Task: estimate the ML-HSE result for C$_{10}$H$_{19}$Br$_{2}$N$_{3}$ (P2$_{1}$, #4).
Answer: birefringence 0.093

Q: What does ML-HSE give for Pb$_{4}$Fe$_{3}$O$_{8}$I (P$\bar{1}$, #2)?
A: The birefringence is 0.089.

Q: What does ML-HSE give for RbCdH$_{3}$ (Pnma, #62)?
A: The birefringence is 0.049.

Task: estimate the ML-r²SCAN result for Li2BeAlF7 (Imma).
Answer: birefringence 0.003

Task: estimate the ML-HSE result for Ca(CH$_{3}$)$_{2}$(BH$_{4}$)$_{2}$ (Pbcn, #60).
Answer: birefringence 0.020

Task: estimate the ML-HSE result for Hf2ZrAl3Sb3O18 (P42nm).
Answer: birefringence 0.084

Q: What does ML-HSE give for K$_{5}$CaLa$_{2}$Cu$_{8}$O$_{12}$ (Pnma, #62)?
A: The birefringence is 0.136.

Task: estimate the ML-r2SCAN and HSE06 result for PbMg$_{2}$O$_{4}$ (P2$_{1}$/c, #14).
Answer: birefringence 0.082

Task: estimate the ML-r2SCAN+U and HSE06 result for Ca$_{2}$MnF$_{6}$ (P4$_{2}$/mnm, #136).
Answer: birefringence 0.028

Q: What does ML-r2SCAN0, of the electrons alone, at long wavelengths give for Al$_{5}$O$_{6}$(AsO$_{4}$) (P1, #1)?
A: The birefringence is 0.018.

Q: What does ML-r²SCAN give for SrAl$_{2}$O$_{4}$ (Fd$\bar{3}$m, #227)?
A: The birefringence is 0.000.

Q: What does ML-HSE give for Sr4ScWO8 (P2/m)?
A: The birefringence is 0.033.

Q: What does ML-HSE06, on the structure from r2SCAN, of the electrons alone, at long wavelengths give for Fe1 O6 Ta1 V1 (P21)?
A: The birefringence is 0.157.

Task: estimate the ML-HSE result for CaLu2O4 (Fd-3m).
Answer: birefringence 0.003

Task: estimate the ML-HSE result for Cu2MgSiO4 (I-42m).
Answer: birefringence 0.044

Task: estimate the ML-r²SCAN result for Bi$_{2}$CuInO$_{6}$ (P2/m, #10).
Answer: birefringence 0.472

Q: What does ML-r2SCAN+U and HSE06 give for Sr5CaFe4O12 (Amm2)?
A: The birefringence is 0.053.

Q: What does ML-r2SCAN+rVV10 and HSE06 give for Mn$_{2}$TiS$_{6}$ (C2/m, #12)?
A: The birefringence is 1.525.

Q: What does ML-HSE give for Li$_{2}$SiO$_{2}$(NH$_{2}$)$_{2}$ (P$\bar{1}$, #2)?
A: The birefringence is 0.044.

Task: estimate the ML-r2SCAN, of the electrons alone, at long wavelengths result for Ca$_{3}$AlP$_{3}$ (P2$_{1}$/c, #14).
Answer: birefringence 0.071

Task: estimate the ML-r²SCAN result for KPH2SO3 (P21/c).
Answer: birefringence 0.094

Q: What does ML-r2SCAN and r2SCAN+rVV10 give for BeZn$_{2}$HgS$_{4}$ (Pna2$_{1}$, #33)?
A: The birefringence is 0.056.

Task: estimate the ML-HSE06, on the structure from r2SCAN+U, of the electrons alone, at long wavelengths result for Na2CuTiF6 (P21/c).
Answer: birefringence 0.018

Q: What does ML-HSE give for Ca$_{2}$NiN$_{2}$ (I4/mmm, #139)?
A: The birefringence is 0.433.

Task: estimate the ML-HSE result for Hg2SnSiP4 (I-4).
Answer: birefringence 0.029

Task: estimate the ML-HSE result for RbBH$_{18}$C$_{23}$ (P1, #1).
Answer: birefringence 0.148

Task: estimate the ML-PBEsol+U result for FrRb5F6 (C2/m).
Answer: birefringence 0.000

Q: What does ML-HSE give for Lu3AsO6 (Cmc21)?
A: The birefringence is 0.063.

Q: What does ML-HSE give for Sm$_{2}$Zn$_{2}$GeO$_{7}$ (Pmma, #51)?
A: The birefringence is 0.025.

Task: estimate the ML-HSE06, on the structure from r2SCAN+U, of the electrons alone, at long wavelengths result for NiHfTeO$_{6}$ (P$\bar{3}$1c, #163).
Answer: birefringence 0.191

Task: estimate the ML-r²SCAN result for TaSbAu$_{2}$O$_{8}$ (C2, #5).
Answer: birefringence 0.447

Task: estimate the ML-r²SCAN result for Ca$_{7}$Cl$_{2}$F$_{12}$ (P$\bar{6}$, #174).
Answer: birefringence 0.016